| Crystal | Space group | System | Theory | Remark | Result |
|---|---|---|---|---|---|
| cubic Cd-Sn compound Cd₃Sn(110) slab | Pm-3m | - | ML-r²SCAN | - | vacuum work function 4.08 eV |
| monoclinic sodium yttrium scandium selenide Na₃YSc₂Se₆ | C2/m | - | ML-r²SCAN and HSE06 | - | high-frequency relative permittivity 5.67 |
| cubic Pt-Au-Bi compound Pt₂AuBi(110) slab | Fm-3m | - | ML-r²SCAN | - | vacuum work function 4.57 eV |
| tetragonal calcium beryllium nitride CaBe₅N₄ | I-4 | - | ML-r²SCAN | - | heat of formation -1.08 eV atom⁻¹ |
| monoclinic Ca-Zn-Ag-Bi compound Ca₆Zn₃Ag₄Bi₂ | C2/m | - | ML-r²SCAN | - | plasma frequency 2.89 eV |
| BeSiAs2 | I-42d | interstitial H | an ML model of the study of a defect (r²SCAN, against HSE06's band edges) | further charges may be stable | defect formation energy at mid-gap under the most favorable growth conditions 2.16 eV |
| In5Sc | Cmcm | - | ML-LDA | - | predicted Eg 0.00 eV |
| tetragonal manganese cobalt indium nitride Mn₂CoInN(110) slab | P4/mmm | - | ML-r²SCAN | - | vacuum work function 4.13 eV |
| KNa6TbMnS6 | Immm | at 300 K | ML-r²SCAN+rVV10 | - | phonon thermal conductivity of the isotopically pure crystal 1.77 W/mK |
| monoclinic Cr-Pd-Cu compound CrPd₆Cu₂(001) slab | C2/m | - | ML-r²SCAN | - | surface energy 1.64 J m⁻² |
| AgZn2GaSe4 | I-42m | (001) surface | ML-r²SCAN | - | surface energy 0.47 J m⁻² |
| Ca2(HF)3(AsF6)(BF4)2F | P63/mmc | - | ML-r²SCAN | - | electron effective mass m* 4.1 m0 |
| CoAl(110) on PbF2(110) (fluorite structure) | - | - | ML-r²SCAN+rVV10 with HSE06 band edges | - | n-SBH 2.25 eV |
| a-Si₀.₃₅W₀.₃₅Al₀.₂₄Sr₀.₀₆Ox | - | - | ML-r²SCAN+rVV10 | a learned potential made the glass | ρ 3.93 g/cm3 |
| Ag3Zn2SbO6 | C2/m | - | ML-r²SCAN | - | high-frequency relative permittivity 5.35 |
| triclinic Ge₃Si₁₃ | P1 | Al_Ge | ML-DD-RSH-CAM | further charges may be stable | (-/0) CTL above the VBM 0.02 eV |
| Pd(111)/YVO₄(110) (zircon structure) | - | - | ML-r²SCAN+rVV10 | this method failed a lab check | ideal work of separation 0.89 J m⁻² |
| amorphous silicon aluminum yttrium oxynitride (Si₀.₄₆Al₀.₃₇Y₀.₁₇O₁.₄₃₆N₀.₁₉₆) | - | - | ML-r²SCAN | a learned potential made the glass | ΔEf -2.89 eV atom⁻¹ |
| a-Si–As–Te–S (25 at.% Si, 21 at.% As, 43 at.% Te and 11 at.% S) | - | - | ML-r²SCAN+D3 | a learned potential made the glass | ΔEf -0.04 eV atom⁻¹ |
| orthorhombic NH₄CsF₂ | Pnma | S_F | ML-r²SCAN with HSE06 band edges | further charges may be stable | (-/0) CTL above the VBM 4.33 eV |
| Ni(100)/single-layer MoS₂ | - | - | ML-r²SCAN+rVV10 | - | Wad (unrelaxed) 1.78 J m⁻² |
| LaBiCu2O2Se2 | P4mm, #99 | Ir at the Bi position | ML-HSE | further charges may be stable | (-/0) CTL above the VBM 0.51 eV |
| amorphous antimony-tellurium (10 at.% Sb and 90 at.% Te) | - | - | ML-r²SCAN+D3 | a learned potential made the glass | predicted bandgap without tail states 0.85 eV |
| amorphous Ge20Se52Te28 | - | - | ML-r²SCAN | a learned potential made the glass | static dielectric constant ε0 12.7 |